Machine-learning estimates, not calculations

According to ML-predicted hybrid DFT (HSE06), Re on Mg's site next to interstitial Li in MgO (Fm-3m) (remark: shallow levels aren't counted) has a (2+/3+) defect level above the top of the valence band of 3.02 eV.
At the ML-estimated hybrid DFT (HSE06) level, the As-K pair (As_Ge–Kᵢ) in germanium shows a complex binding energy for As_Ge¹⁺ + Kᵢ¹⁺ → (As_Ge-Kᵢ)²⁺ (energy released on pairing) of -0.27 eV.
According to ML-estimated hybrid DFT (HSE06), Nb on Mo's site next to interstitial Cl in 2H-MoS2 (P63/mmc) has a complex binding energy for EF at midgap (energy released on pairing) of 0.78 eV.
At the ML-predicted hybrid DFT (HSE06) level, O on P's site next to Ti on Ga's site in zinc-blende GaP (F-43m) shows a complex binding energy for O_P¹⁻ + Ti_Ga⁰ → (O_P-Ti_Ga)¹⁻ (energy released on pairing) of 0.78 eV.
According to estimated hybrid DFT (HSE06), Fe on Ga's site next to Hf on Zn's site in InGaZnO4 (P2/m) (an ordered alloy) has a complex binding energy for EF at the VBM (energy released on pairing) of -0.23 eV.
According to surrogate hybrid DFT (HSE06), the La-Co pair (La_Al–Coᵢ) in corundum (alumina) has a complex binding energy for La_Al⁰ + Coᵢ¹⁻ → (La_Al-Coᵢ)¹⁻ (energy released on pairing) of 0.64 eV.
At the ML-hybrid DFT (HSE06) level, Sn on Ga's site next to interstitial Be in wurtzite GaN (P63mc) shows a complex binding energy for neutral defects (energy released on pairing) of 0.06 eV.
According to ML-hybrid DFT (HSE06), vacancy-mediated Te diffusion on the O sublattice in bixbyite yttrium oxide (Ia3̄) (charge state +2) has a migration barrier of 2.42 eV.
At the estimated hybrid DFT (HSE06) level, Ba on Hf's site next to C on Hf's site in monoclinic HfO2 (P21/c) (remark: shallow levels aren't counted) shows a (2−/0) defect level above the top of the valence band of 1.95 eV.
At the ML-predicted DFT (r2SCAN) level, In migration by the interstitial mechanism in ZnO (P63mc) (wurtzite, charge +1) shows a migration barrier of 0.83 eV.
According to ML-estimated hybrid DFT (HSE06), interstitial Cu next to interstitial O in rutile TiO2 (P42/mnm) (remark: shallow levels aren't counted) has a (2+/3+) defect level above the top of the valence band of 0.59 eV.
According to ML-hybrid DFT (HSE06), the C-Y pair (C_Te–Y_Zn) in zinc telluride (remark: shallow levels aren't counted) has a (1−/1+) defect level above the top of the valence band of 0.08 eV.
According to ML-estimated hybrid DFT (HSE06), the C-Sc pair (C_O–Sc_In) in cubic indium oxide has a complex binding energy for neutral defects (energy released on pairing) of 0.21 eV.
According to ML-estimated hybrid DFT (HSE06), the F-In pair (F_Te–In_Cd) in cadmium telluride has a complex binding energy for EF at the VBM (energy released on pairing) of -0.17 eV.
At the estimated hybrid DFT (HSE06) level, the F-Zr pair (F_Si–Zr_Ge) in zinc-blende GeSi (F4̄3m) (ordered arrangement of the alloy atoms) shows a complex binding energy for F_Si⁰ + Zr_Ge⁰ → (F_Si-Zr_Ge)⁰ (energy released on pairing) of 1.42 eV.
At the ML-DFT (r2SCAN) level, vacancy-mediated Cr diffusion on the Si sublattice in silicon (charge state -1) shows a migration barrier of 1.48 eV.